Neural-network predictions for real and hypothetical materials.

Crystal, Space group, Method, Bulk modulus B [GPa]
tetragonal HgPt4La5, P4/mmm, ML-r²SCAN, 80
trigonal Nb4Sr5O15, P-3m1, ML-r²SCAN, 133
LaRuI, P-3m1, ML-r²SCAN, 26.0
HgPdTeO6, P-31c, ML-r²SCAN+rVV10, 134
tetragonal Hg5Ir3Na, P4/nmm, ML-r²SCAN, 64
rhombohedral ZnAl2Cu2O5, R3m, ML-r²SCAN+U, 178
rhombohedral NiCuHfTe3Se, R3m, ML-r²SCAN, 37.8
ErFe2Co2C, Cmm2, ML-GGA-PBEsol, 188